| Compound | Space group | Theory | Remark | Result |
|---|---|---|---|---|
| tetragonal Cr11TeO36 | P4mm | ML-HSE06 | - | estimated E_g 2.63 eV |
| Fd-3m Si(110) on I-4 BPO4(100) | - | ML-r2SCAN+rVV10 | this method failed a lab check | work per unit area to separate the interface into two free surfaces 0.52 J m-2 |